In place of calculations or measurements, all entries below give a machine-learned model's estimate of what the named method would yield. Some random noise has been added.

The table lists the estimated r2SCAN+rVV10 film-substrate work of separation (including relaxation, with the impurity remaining on the surface where it is more stable) for N-terminated ditantalum nitride (-12-11) coated with lithium(110), with 7.8e14 O atoms per square centimetre at the boundary (remark: this method has passed no lab check, and failed one on pairs that react) as about 2.2 J/m^2.
What does estimated r2SCAN+rVV10 give for the work of separation (relaxed, with the impurity staying on whichever surface gives the lower energy) of an overlayer of strontium(001) on lanthanum scandate (100) with Cl at a coverage of 2.00 ML at the buried interface (remark: this method failed a lab check: a work of adhesion's change between two substrates)? 0.7 J/m^2.
According to estimated r²SCAN, the dopant segregation energy (positive if the dopant prefers the semiconductor interior to every interface site) for the amorphous scandium oxide/Si3Ge(001) interface with the P-on-Si substitution (remark: an idealized interface; a learned potential made the glass) equals about -0.8 eV.
Turning to a Cu–F defect pair (Cu_{i}–F_{i}) in monoclinic zirconium dioxide (#14), the estimated HSE06 binding energy (positive if they attract) (between neutral defects) amounts to 4.0 eV.
Note on bismuth(0001)/Sc-terminated scandium diboride (0001) with 0.86 ML of Si between film and substrate (remark: this method has passed no lab check, and failed one on pairs that react): relaxed work of separation with estimated r2SCAN+rVV10 is 1.1 J/m^2.
